Machine-learning estimates, not calculations

SrAs(10-10)/PbClF(001) was studied in surrogate r2SCAN+rVV10, where its work of separation equals 0.84 J/m².
Within surrogate r2SCAN+rVV10, CuTe(001)/Ca3SiO(110) (remark: this method failed a lab check: work of separation) is found to have a work of separation of 0.96 J/m².
ZrC(100)/Pd2Si(10-10) was studied in surrogate r2SCAN+rVV10, where its work of separation equals 3.18 J/m².
Within surrogate r2SCAN+rVV10, BaO(100)/Be2C(111) is found to have a work of separation of 1 J/m².
Ba5Nb4O15(0001)/SnNb2O6(100) was studied in surrogate r2SCAN+rVV10, where its work of separation equals 0.67 J/m².
Nb3Se4(10-10)/MoSi2(101) was studied in surrogate r2SCAN+rVV10, where its work of separation equals 1.63 J/m².
Within surrogate r2SCAN+rVV10, W5Si3(110)/AlInP2(112) [zincblende (110)] (remark: this method failed a lab check: work of separation) is found to have a work of separation of 2.44 J/m².
rhombohedral LaAlO3(01-12)/Cs2SnCl6(100) was studied in surrogate r2SCAN+rVV10, where its work of separation equals 0.37 J/m².